Rough figures, taken from calculations and perturbed at random

monoclinic HfO2 (P21/c), F on O's site next to Ti on Hf's site
functional: approximate HSE06
complex binding energy for Fermi energy at mid-gap (isolated defects minus complex): -0.07 eV